Machine-learning estimates, not calculations

ML-estimated HSE06 predicts that a N atom occupying an O site next to Sc at a Hf site in polar orthorhombic HfO2 has a binding energy (positive if they attract) (N_O(+2) + Sc_Hf(-1) → N_O–Sc_Hf(+1)) of 0.7 eV.

ML-HSE06 gives the 1NN complex of one F atom in place of a host Si atom with an extra Fe atom between lattice sites in SiGe, ordered as zinc blende (the real alloy is random) a binding energy evaluated at the conduction band's bottom of 1.15 eV.

ML-HSE06 gives the O vacancy paired with interstitial H in sinoite (Si2N2O) a binding energy of the complex formed via v_O(-2) + H_i(-1) → v_O–H_i(-3) of -0.27 eV.

ML-HSE06 gives the nearest-neighbour configuration of S at a site normally held by C and the H interstitial in 3C-SiC in F-43m an energy lowering upon pairing, S_C(+2) + H_i(+1) → S_C–H_i(+3) of -0.88 eV.

surrogate HSE06 gives a Cu atom at an interstitial site beside a C_i interstitial in low quartz (SiO2) an energy gain upon C_i(+2) + Cu_i(+1) → C_i–Cu_i(+3) of -1.63 eV.

estimated HSE06 gives Be on Al's site next to Na on Al's site in alpha-Al2O3 a charge-conserving binding energy for Be_Al(+1) + Na_Al(+1) → Be_Al–Na_Al(+2) of 0.97 eV.

ML-estimated HSE06 gives the nearest-neighbour pair of the Te-on-Se substitution and substitutional Cu on the W site in 2H-WSe2 a binding energy (attraction positive) for Cu_W(-1) + Te_Se(0) → Cu_W–Te_Se(-1) of 0.33 eV.

estimated HSE06 gives interstitial Be next to Ga at a site normally held by B in zinc-blende BN a stabilization energy of the pair in Ga_B(-1) + Be_i(0) → Ga_B–Be_i(-1) of 1.07 eV.

ML-predicted HSE06 predicts that Ta replacing a Zr atom beside In at a Zr site in monoclinic ZrO2 in P21/c has a neutral binding energy of 4.26 eV.

ML-HSE06 gives a complex of germanium on the gallium site and a Be_i interstitial in zinc-blende GaP a fixed-charge binding energy for Ge_Ga(+1) + Be_i(0) → Ge_Ga–Be_i(+1) of 0.28 eV.

surrogate HSE06 gives a nearest-neighbor pair of a Li interstitial and S in place of one Si atom in diamond cubic Si a binding energy of the +1 complex of 0.69 eV.

estimated HSE06 gives a single Na interstitial as a nearest neighbour of a single Nb atom replacing In in zinc-blende InP in F-43m a fixed-charge binding energy (q = +1) of 0.17 eV.